Estimated by a model fitted to DFT

crystal & method & remark & work of separation W_sep [J m-2] \\
\hline
Pm-3m TbZn(110) on Cmcm ZrSi2(021) & estimated r²SCAN+rVV10 & - & 2.4 \\
Pm-3m ErMg(111) on Pm-3m VRh3(100) & estimated r²SCAN+rVV10 & - & 4 \\
hexagonal Zr(101̄0)/Ruddlesden-Popper Ba₂ZrS₄(001) stack & estimated r²SCAN+rVV10 & this method failed a lab check: work of separation & 1.8 \\
R-3m CaCN2(01-12) on P-3m1 SrMg2N2(0001) & estimated r²SCAN+rVV10 & - & 0.8 \\
rhombohedral Bi(011̄2)/cubic SnTe(110) stack & estimated r²SCAN+rVV10 & this method failed a lab check: work of separation & 0.4 \\
Pm-3m ZrRu(110) on P6/mmm ThIr5(0001) & estimated r²SCAN+rVV10 & - & 5.2 \\
P6/mmm TaB2(10-12) on P-3m1 SrMg2As2(0001) & estimated r²SCAN+rVV10 & this method failed a lab check: work of separation & 1.8 \\
P-3m1 Sb2Te(0001) on P6/mmm YGa2(11-20) & estimated r²SCAN+rVV10 & - & 1 \\
hexagonal Hf(101̄1)/orthorhombic Ag₂SO₄(011) stack & estimated r²SCAN+rVV10 & this method failed a lab check: work of separation & 2.9 \\
P6/mmm BaAg5(10-10) on Pm-3m YAg(100) & estimated r²SCAN+rVV10 & - & 2.6 \\
tetragonal Ti₃Ge(101)/orthorhombic Hf₃AlN(001) stack & estimated r²SCAN+rVV10 & - & 3.6 \\
orthorhombic AlInN₂(110) [wurtzite (10-10)]/cubic BaO(100) stack & estimated r²SCAN+rVV10 & - & 1.4 \\
TaN(101̄1) [P6̄m2]/hexagonal WC(101̄0) stack & estimated r²SCAN+rVV10 & - & 5.3 \\
tetragonal NbTe₄(111)/cubic K₂Pt(111) stack & estimated r²SCAN+rVV10 & this method failed a lab check: work of separation & 0.9 \\
Fm-3m YB12(110) on I4/m Ti5Te4(100) & estimated r²SCAN+rVV10 & - & 1.2 \\
CsCl-type HoHg(100)/trigonal HfS₂(0001) stack & estimated r²SCAN+rVV10 & this method failed a lab check: work of separation & 2.2 \\
orthorhombic Zr₃AlN(001)/orthorhombic BiInO₃(100) stack & estimated r²SCAN+rVV10 & this method failed a lab check: work of separation & 3.9 \\
R-3m RbDyO2(10-14) on I4/mmm Bi2O2Se(101) & estimated r²SCAN+rVV10 & - & 0.8 \\
tetragonal Ba₂CaWO₆(112)/cubic ZnGa₂O₄(110) stack & estimated r²SCAN+rVV10 & - & 1.6 \\
orthorhombic IrSi(011)/hexagonal Nb₃S₄(112̄0) stack & estimated r²SCAN+rVV10 & - & 1.3 \\
ZrSiO₄(101) covered by Fe(110) & estimated r²SCAN+rVV10 & this method failed a lab check: a work of adhesion's change between two substrates & 1.7 \\
Pnma ZrGe(001) on Pbcn W2C(101) & estimated r²SCAN+rVV10 & - & 3.9 \\
I4/mmm Th2N2Te(101) on I41/amd HfSiO4(110) & estimated r²SCAN+rVV10 & - & 0.7 \\
Im-3m Nb(110) on P-3m1 BaMg2Bi2(10-11) & estimated r²SCAN+rVV10 & this method failed a lab check: work of separation & 1.4 \\